Neural-network predictions (not first-principles results).

| Formula | Space group | System | Functional | Result |
|---|---|---|---|---|
| Al2Te3 | Cmc21, No. 36 | (510)-oriented surface | ML-RPBE | adsorption energy of N by RPBE 1.0 eV |
| Al6FeAgB6 | P21, No. 4 | (100)-oriented surface | ML-DFT-r2SCAN | adsorption energy of O by r2SCAN -1.8 eV |
| BaPd5Ga3 | Cmcm, No. 63 | (001)-oriented surface | an ML model of the study of adsorption in HSE06+D4 (starting from r2SCAN's structures) | adsorption energy of CO by HSE06+D4 -1.5 eV |
| Sc15VC6O2 | R3m | (02-21) surface | ML-RPBE | adsorption energy of CO by RPBE -3.1 eV |